Rough figures, taken from calculations and perturbed at random.

As for the interface between a-Y0.8Si0.2O1.6 and GaN (remark: a learned potential made the glass; this method failed a lab check: barrier for electrons), the conduction band offset ΔE_c (positive if lower in GaN) with approximate r²SCAN with hybrid band edges comes out at about 1.72 eV.
Here the φ_Bn for the TaSn2/AlN(0001) interface (remark: this method failed its lab check) is given by approximate r²SCAN with HSE06 band edges as about 1.49 eV.
At the approximate r²SCAN with HSE06 band edges level, the φ_Bn for Cu on InAs(001) (remark: this method failed a lab check: a barrier's change between two contacts on one III–V crystal; this method failed a lab check: a barrier's change between two nitrides or other such compounds on Si or Ge) is -0.22 eV.
The approximate r²SCAN with HSE06 band edges number for the φ_Bn of the OsO2/SiGe(100) interface (remark: this method failed its lab check) is about 0.90 eV.
Using approximate r²SCAN+rVV10 with HSE06 band edges, we find that the φ_Bn for the YB12(100)/Sr2ZnN2(001) interface (remark: this method failed a lab check: a barrier's change between two metals on one substrate) is about 0.2 eV.
Result for the Ni3Sn4(100)/SnWO4(100) interface (remark: this method failed a lab check: a barrier's change between two metals on one substrate), approximate r²SCAN+rVV10 with HSE06 band edges level, φ_Bn: 0.26 eV.
